* WB2/InP(100) interface: ML-r2SCAN interfacial energy γ 1.60 J/m^2
* interface between W(110) and CaSnO3(001) (orthorhombic perovskite structure): ML-r²SCAN+rVV10 (remark: this method failed a lab check) reversible work per unit area to separate the interface into two free surfaces 3.27 J/m^2
* α-Bi2Ti4O11(100) with a tetragonal PbTiO3(210) overlayer: ML-r²SCAN+rVV10 (remark: this method failed a lab check) work per unit area to separate the interface into two free surfaces 1.13 J/m^2
* HfGeSi in Pnma, (101) surface: ML-PBEsol work function Φ 4.50 eV
* interface between Ir(001) and BaSO4(001) (baryte structure): ML-r²SCAN+rVV10 with HSE06 band edges Φ_Bn 4.63 eV
* MgTi3Se6 in P-3m1: ML-rev-vdW-DF2 estimated electronic band gap 0.00 eV
* tetragonal TiAl3(001) on triclinic Ca2V2O7(001): ML-r²SCAN+rVV10 with HSE06 band edges (remark: this method failed a lab check) Φ_Bn 0.60 eV
* In0.5625Al0.4375As0.9375Sb0.0625/InP heterojunction, coherently strained to (001)-oriented AlAs0.25Sb0.75: ML-HSE06 + spin-orbit coupling (remark: this method failed a lab check) electron barrier from the first layer into the second layer -0.06 eV
* orthorhombic Br2S2Y in Cmcm, orthorhombic: ML-r²SCAN+rVV10 estimated electronic band gap 0.50 eV
* trigonal GeSn(10-11) in P-3m1, trigonal: ML-r2SCAN surface energy γ 0.78 J/m^2
* orthorhombic S6Sb3Sc(010) in Cmc21, orthorhombic: ML-RPBE *OH adsorption energy ΔE from RPBE 0.81 eV
* monoclinic La2Si2O7(001) with a tetragonal CuAlS2(101) overlayer: ML-r²SCAN+rVV10 with HSE06 band edges hole barrier from the film into the substrate 2.75 eV